compound & theory & remark & electron barrier from the first layer into the second [eV] \\
\hline
In$_{0.125}$Al$_{0.875}$As$_{0.25}$P$_{0.75}$–AlGaAs (Al content 25%) heterointerface, pseudomorphic on GaAs$_{0.75}$Sb$_{0.25}$(001) & ML-HSE06 with spin–orbit coupling & this method failed a lab check & 0.2 \\